Estimated by a model fitted to DFT

Q: What does ML-r2SCAN+rVV10 give for orthorhombic copper diselenide (101)/tetragonal barium hydride bromide (001) (remark: this method failed a lab check: work of separation)?
A: The interface separation energy is 0.45 J m⁻².